Estimates for ideal, clean interfaces

compound & theory & remark & ideal work of separation [J/m²] \\
\hline
hexagonal beryllium oxide (11-20)/cubic lithium antimonide (110) junction & estimated r²SCAN+rVV10 & - & 0.5 \\
orthorhombic indium(I) iodide (010)/orthorhombic barium chloride (100) junction & estimated r²SCAN+rVV10 & - & 0.25 \\
Fm-3m NbN(100) on R3m RbIO3(11-20) & estimated r²SCAN+rVV10 & this method failed a lab check: work of separation & 1.23 \\
orthorhombic nickel diantimonide (010)/cubic Co$_2$FeAl (111) junction & estimated r²SCAN+rVV10 & - & 3.05 \\
hexagonal lutetium (10-11)/cubic yttrium dihydride (111) junction & estimated r²SCAN+rVV10 & - & 1.94 \\
orthorhombic scandium monosilicide (111)/tetragonal niobium phosphide (101) junction & estimated r²SCAN+rVV10 & - & 2.62 \\
hexagonal titanium (10-11)/orthorhombic thallium iodide (111) junction & estimated r²SCAN+rVV10 & this method failed a lab check: work of separation & 1.52 \\
hexagonal niobium diselenide (0001)/cubic Nb$_3$Pt (111) junction & estimated r²SCAN+rVV10 & - & 2.43 \\
Cmce Ba2PdF6(100) on Fm-3m NaCl(100) & estimated r²SCAN+rVV10 & - & 0.44 \\
cubic scandium trialuminide (110)/tetragonal Ba$_2$ZrO$_4$ (001) junction & estimated r²SCAN+rVV10 & this method failed a lab check: work of separation & 1.03 \\
orthorhombic yttrium monosilicide (111)/hexagonal scandium diboride (0001) junction & estimated r²SCAN+rVV10 & - & 3.73 \\
P63/mmc Co(10-10) on Cmcm HfSi2(021) & estimated r²SCAN+rVV10 & - & 3.79 \\
CuZn(110) on OsB2(210) (ruthenium diboride structure) & estimated r²SCAN+rVV10 & this method has passed no lab check, and failed one on pairs that react & 2.91 \\
tetragonal Ca$_4$As$_2$O (001)/tetragonal magnesium tantalate (100) junction & estimated r²SCAN+rVV10 & - & 1.15 \\
orthorhombic Ta$_3$S$_2$ (010)/cubic PrHg (110) junction & estimated r²SCAN+rVV10 & - & 1.41 \\
cubic barium magnesium tungstate (100)/tetragonal CaGeN$_2$ (001) junction & estimated r²SCAN+rVV10 & - & 2.6 \\
rhombohedral PtCoO$_2$ (01-12)/orthorhombic lanthanum lutetium oxide (001) junction & estimated r²SCAN+rVV10 & this method failed a lab check: work of separation & 1.87 \\
cubic rubidium sulfide (111)/orthorhombic neodymium gallate (110) junction & estimated r²SCAN+rVV10 & - & 0.91 \\
silver (111)/yttrium tantalate (010) interface & estimated r²SCAN+rVV10 & this method failed a lab check: a work of adhesion's change between two substrates & 0.58 \\
orthorhombic FeAl$_3$Si$_2$ (110)/orthorhombic TaNi$_3$ (010) junction & estimated r²SCAN+rVV10 & - & 4.67 \\
monoclinic neodymium diselenide (100)/rhombohedral KTbS$_2$ (10-14) junction & estimated r²SCAN+rVV10 & - & 0.96 \\
P6322 Ni3N(11-21) on Fm-3m Co(110) & estimated r²SCAN+rVV10 & - & 3.87 \\
cubic MgAu (100)/orthorhombic CaPtO$_3$ (010) junction & estimated r²SCAN+rVV10 & this method failed a lab check: work of separation & 4.77 \\
cubic nickel (111)/orthorhombic gallium (100) junction & estimated r²SCAN+rVV10 & - & 3.43 \\
cubic HoTl (110)/cubic SrMg (110) junction & estimated r²SCAN+rVV10 & - & 1.46 \\
I4mm BaSrTi2O6(110) [perovskite (100)] on F-43m SiGe(110) & estimated r²SCAN+rVV10 & - & 1.39 \\
orthorhombic calcium stannate (001)/cubic thorium dioxide (110) junction & estimated r²SCAN+rVV10 & - & 1.48 \\
hexagonal beryllium (10-10)/tetragonal bismuth oxyselenide (112) junction & estimated r²SCAN+rVV10 & this method failed a lab check: work of separation & 1.6 \\
cubic cesium zirconium chloride (111)/monoclinic PbTi$_3$O$_7$ (001) junction & estimated r²SCAN+rVV10 & - & 0.53 \\
cubic ruthenium aluminide (111)/cubic platinum (100) junction & estimated r²SCAN+rVV10 & - & 4.95 \\
cubic vanadium nitride (100)/orthorhombic Hf$_3$AlN (021) junction & estimated r²SCAN+rVV10 & - & 3.44 \\
Pd(111) on MgF2(110) (rutile structure) & estimated r²SCAN+rVV10 & this method failed a lab check: a work of adhesion's change between two substrates & 0.64 \\